Surrogate-model predictions

compound, space group, case, method, result
ZnTe, F-43m, "interstitial sulfur diffusion, zinc-blende, charge +2", ML-r2SCAN, migration energy 0.67 eV
HfSiO4, -, "interstitial C atoms in the +2 charge state, zircon-type", ML-r2SCAN, migration barrier 1.76 eV